Machine-learning estimates, not calculations

| Compound | Functional | Remark | W$_{sep}$ [J m⁻²] |
|---|---|---|---|
| CaO(100) [Fm-3m] on BaBr$_{2}$(100) [Pnma] | ML-predicted r2SCAN+rVV10 | - | 0.29 |
| I4/mmm Mn2Au(001) on P63/mmc Ti(0001) | ML-predicted r2SCAN+rVV10 | - | 3.93 |
| AlB$_{2}$(0001) [P6/mmm] on Si$_{3}$N$_{4}$(0001) [P6$_{3}$/m] | ML-predicted r2SCAN+rVV10 | this method failed a lab check: work of separation | 2.23 |
| GaAs(111)A [F-43m] on Li$_{2}$Te(111) [Fm-3m] | ML-predicted r2SCAN+rVV10 | - | 0.54 |
| Ag$_{2}$F(01-11) [P-3m1] on Pt$_{3}$Ge$_{2}$(001) [Pnma] | ML-predicted r2SCAN+rVV10 | - | 1.63 |
| HfW$_{2}$(100) [Fd-3m] on Ta$_{2}$C(0001) [P-3m1] | ML-predicted r2SCAN+rVV10 | - | 5.14 |
| YNiSb(110) [F-43m] on Na$_{2}$Te(111) [Fm-3m] | ML-predicted r2SCAN+rVV10 | - | 0.74 |
| CoGa$_{3}$(001) [P4$_{2}$/mnm] on CuCrO$_{2}$(1-102) [R-3m] | ML-predicted r2SCAN+rVV10 | this method failed a lab check: work of separation | 1.53 |